Approximate values: calculated results with some random noise added.

We consider migration of the Co interstitial in cubic magnesia (MgO) (Fm-3m, rock-salt, q=+1, unpaired electrons: 2), for which the approximate r²SCAN 3D migration energy barrier Em is about 0.3 eV.
The approximate r²SCAN number for the 3D migration energy barrier Em of migration of the B interstitial in cubic ordered Si0.5Ge0.5 (F-43m, ordered zinc-blende, q=+1) is about 0.65 eV.
Applied to migration of the Ru interstitial in tetragonal ordered In0.5Ga0.5As (P-4m2, ordered zinc-blende, q=+2) (remark: At the highest saddle the closed shell isn't the lowest electronic state; If the spin changes on the way, to 2 unpaired electrons, the barrier in r2SCAN could be as low as 0.74 eV; If the spin changes on the way, to 2 unpaired electrons, the barrier in HSE06 could be as low as 0.81 eV), approximate r²SCAN gives the E_mig within the (0 0 1) plane as about 1.2 eV.
Here the 3D migration energy barrier Em for migration of the Al interstitial in cubic copper(I) oxide (Cu2O) (Pn-3m, cuprite, q=+3) (remark: r2SCAN's barrier changed by +0.39 eV from the smaller supercell to the larger, so it may not be converged in the cell's size; The lowest form's or the saddle's largest moves, in the smaller cell and then in HSE06, add up to over 0.8 Å, so HSE06's value is less sure) is given by approximate r²SCAN as about 0.22 eV.
The approximate HSE06 result for the E_mig within the (0 0 1) plane of Zn migration by the interstitial mechanism in BN (P63/mmc, hexagonal, charge +2) is about 0.7 eV.
Question: For migration of the Sb interstitial in cubic cadmium telluride (CdTe) (F-43m, zinc-blende, q=+1) (remark: The search reached its limit of time before it had tried every likely hop, so a lower path is likelier than usual), what is the 3D migration energy barrier Em in approximate r²SCAN? Answer: 0.75 eV.
The migration energy (Em) parallel to [1 1 0] for migration of the Ni_Ti–v_Ti pair in orthorhombic titanium disilicide (TiSi2) (Fddd, C54), according to approximate r²SCAN, is 3.55 eV.
For reference, the approximate HSE06 migration energy (Em) parallel to [0 0 1] for Pt migration by the interstitial mechanism in GeO2 (P3121, α-quartz, charge 0) is about 0.06 eV.
The approximate HSE06 number for the migration energy (Em) parallel to [0 0 1] of migration of the Hf_Zr–v_Zr pair in monoclinic zirconium dioxide (ZrO2) (P21/c, monoclinic, q=-4) is about 3.12 eV.
Question: For migration of the Be interstitial in monoclinic gallium(III) oxide (Ga2O3) (C2/m, β-phase, q=+2), what is the migration energy (Em) parallel to [0 1 0] in approximate r²SCAN? Answer: 1.10 eV.
The approximate HSE06 functional places the 3D migration energy barrier Em for Sn migration by the interstitial mechanism in AlAs (F-43m, zinc-blende, charge 0) at about 0.9 eV.
What does approximate r²SCAN give for the migration energy (Em) parallel to [0 0 1] of Pd migration by the interstitial mechanism in SiO2 (P3221, α-quartz, charge +1, unpaired electrons: 1)? about 0.1 eV.
